Estimates, from a fitted model

For each compound: ML-estimated bandgap [electron volts]; ML-estimated linear thermal expansion coefficient [10⁻⁶/K]; ML-estimated enthalpy of formation [eV/atom]; ML-estimated Young's modulus [gigapascals]; ML-estimated volume per atom [Å^3]
Lu$_{0.02}$Y$_{0.98}$MnO$_{3}$ is 1.31 8.8 -3.0 184 12.2
Ba2PrAl0.05In0.95Te5 is 1.35 14.1 -1.5 42.8 36
C$_{6}$Fe$_{0.6}$N$_{6}$Sn$_{2}$Zn$_{0.4}$ is 3.92 15.8 0.29 33.0 16.9
Sr$_{2}$K$_{3}$N$_{11}$O$_{21}$ is 3.36 29.1 -0.9 29.9 13.9
S1.96PdO0.04 is 0.81 2.7 -0.26 62 19.1
Ag$_{5}$SbSe$_{4}$ is 0.97 19.8 -0.17 31.7 23
Rb$_{2}$B$_{2}$Cl$_{6}$ is 5.30 36.5 -1.6 13.3 27
In$_{5}$NaTe$_{12}$Zn$_{4}$ is 1.48 10.6 -0.50 36.7 32